Source of all values: a machine-learned model estimating the named method's output, not calculations or measurements. Some random noise has been added.

Question: For oxygen-site bismuth adjacent to zirconium-site scandium in monoclinic ordered Hf0.5Zr0.5O2 (Pc, chemically ordered alloy), what is the binding energy (positive if they attract) (between neutral defects) in estimated hybrid DFT (HSE06)? Answer: 2.0 eV.
Estimated E_bind (energy released on pairing) for neutral defects for the Vac_N–Cu_N center in orthorhombic Si2N2O (Cmc21, no. 36) (estimated hybrid DFT (HSE06)): 2.3 eV.
Next is a vacancy of Hf next to interstitial S in HfO2 (Pca21), where estimated hybrid DFT (HSE06) puts the association energy (positive if bound) for neutral defects at 8.6 eV.
The estimated hybrid DFT (HSE06) data give the association energy (energy cost of separating the pair) for neutral pair from neutral constituents for the Cr_{i}–V_{Al} complex in zinc-blende aluminum arsenide as 4.31 eV.
With the estimated hybrid DFT (HSE06) functional, the binding energy (positive if they attract) (between neutral defects) for the Zn-Br pair (Zn_i–Br_S) in 2H-MoS2 works out to 0.7 eV.
With estimated hybrid DFT (HSE06), the binding energy for Na at a site normally held by W next to the Na-on-W substitution in single-layer WSe2 (remark: all defects neutral) is 0.9 eV.
If estimated hybrid DFT (HSE06) is used for the complex formed by a Re substitutional on Hf and a Si substitutional on O (ReHf–SiO) in m-hafnium oxide, the resulting binding energy (positive if they attract) (between neutral defects) is 1.4 eV.
In the estimated hybrid DFT (HSE06) description of In on B's site next to interstitial Zr in BN (F-43m), the binding energy Eb (neutral defects, positive if bound) is 0.2 eV.
The predicted binding energy (neutral defects, energy released on pairing) for F on O's site next to Zn on Si's site in α-quartz SiO2 (P3221), using estimated hybrid DFT (HSE06), is about 7.2 eV.
If you need the pairing energy (neutral pair from neutral constituents, > 0 is attractive) for platinum in an interstitial position next to manganese in an interstitial position in sinoite (disilicon dinitride oxide), estimated hybrid DFT (HSE06) gives about 1.9 eV.
The estimated hybrid DFT (HSE06) prediction for the pairing energy (positive means attraction) for neutral defects of Mn in an interstitial position neighboring substitutional Te on the O site (Mn_i–Te_O) in zircon-type HfSiO4 is 0.5 eV.
When F_i-Y_In in indium(III) phosphide is treated with estimated hybrid DFT (HSE06), the Eb for neutral pair from neutral constituents (isolated defects minus complex) is 1.2 eV.
We report the estimated hybrid DFT (HSE06) pairing energy for neutral defects (positive means attraction) for the Cl–Au complex (Cl_{i}–Au_{Zr}) in ZrSiO4 (I41/amd) as about 2.8 eV.
For a Se atom occupying an O lattice site complexed with a Na interstitial in InGaZnO₄ (P2/m, ordered mixed crystal), the pairing energy for neutral pair from neutral constituents (isolated defects minus complex) expected from estimated hybrid DFT (HSE06) is about -0.2 eV.
The estimated hybrid DFT (HSE06) number for the pair binding energy (energy released on pairing) for neutral pair from neutral constituents of a defect pair of Ba at the Zr position and an interstitial Zn atom (Ba_{Zr}–Zn_{i}) in baddeleyite (ZrO2) is about 4.9 eV.
As for a Bi–vacancy defect pair (Bi_La–V_Al) in rhombohedral AlLaO3 (R-3c), the binding energy (positive if they attract) (between neutral defects) with estimated hybrid DFT (HSE06) comes out at 3.6 eV.
